Approximate values: calculated results with some random noise added.

System: a complex of Sn on a lattice site and Sn on a lattice site in diamond cubic Si (Fd-3m, #227); functional: approximate DFT-r2SCAN; lowest energy found at a separation of 4.52 Å relative to the nearest-neighbor pair (charge state 0): -0.25 eV.
For a system consisting of TiAl2 on BAs(001) (remark: this method failed its lab check), the approximate r²SCAN with HSE06 band edges Schottky barrier Φp is about 1.0 eV.
Approximate r²SCAN+rVV10 with HSE06 band edges predicts the valence band step from LaOCl to In2Se3-tet for a LaOCl/In2Se3-tet heterobilayer (remark: this method failed a lab check: barrier for holes) to be 2.7 eV.
According to approximate DFT-HSE06, the complex binding energy (energy cost of separating the pair) for Fermi level in the middle of the gap for O on C's site next to O on C's site in 4H-SiC (P63mc) equals 0.00 eV.
The formation energy ΔEf per vacancy for vacancy-assisted diffusion of substitutional Ga on Ir sites in Ir (Fm-3m, #225, fcc), according to approximate DFT-r2SCAN, is about 1.89 eV.
In the approximate DFT-r2SCAN description of substitutional In on Ge or Si sites at the Si0.5Ge0.5/Ge(001) interface (0.78×10¹⁴ per cm²) (remark: the alloy is an ordered stand-in), the segregation energy from bulk Si0.5Ge0.5 is -0.1 eV.
Approximate DFT-r2SCAN | a complex of a substitutional Mg impurity at the Hf site and interstitial H in ordered Hf0.5Zr0.5O2 (Pc, #7, an ordered alloy) (remark: the host may rearrange around Mg_Hf–H_i(+1)) | ε(1-/1+) − Ev | about 0.4 eV
The approximate DFT-HSE06 result for the energy at the substitutional site in the third Si atomic layer relative to the main interface site of S in place of Ge or Si at the interface of Ge on Si(111) (1.95×10¹⁴ per cm²) is 0.04 eV.
In the approximate DFT-r2SCAN description of vacancy-assisted diffusion of substitutional Si on Cu sites in Cu (Fm-3m, #225, fcc), the formation energy ΔEf per vacancy is about 0.88 eV.
What does approximate r²SCAN with HSE06 band edges give for the Schottky barrier Φp of Ti5Si3/Si(001), with segregated Hf (remark: this method failed its lab check)? 0.57 eV.
The ε(0/1+) − Ev that approximate DFT-r2SCAN assigns to a substitutional In impurity at the Hf site in o-HfO2 (Pca21, #29) (remark: the host may rearrange around In_Hf(+1)) is -0.35 eV.
Approximate DFT-r2SCAN puts the segregation energy from bulk Al0.25Ga0.75As for substitutional Te on the As site at the Al0.25Ga0.75As/GaAs(001) interface (1.56×10¹⁴ per cm²) at about -0.1 eV.
System: C2/m Al2O3(100) on P-4m2 HgCdTe2(001) [zincblende (100)]; functional: approximate r²SCAN+rVV10 with HSE06 band edges; conduction band step from HgCdTe2 to Al2O3: 3.52 eV.
